| compound | space group | system | functional | remark | result |
|---|---|---|---|---|---|
| PrH2 (111) (Fm-3m)/Hf2Si (001) (I4/mcm) | - | - | ML-r2SCAN+rVV10 | this method failed a lab check | interfacial work of separation 2.31 J m⁻² |
| Cs4MgI6 | R-3c | (10-11) surface | ML-r2SCAN meta-GGA | - | γ_surf 0.13 J m⁻² |